# Predictions of a model fitted to DFT (not calculations)

1. LiGaOS (P3m1, trigonal): ML-r2SCAN+rVV10 Young's modulus 90 GPa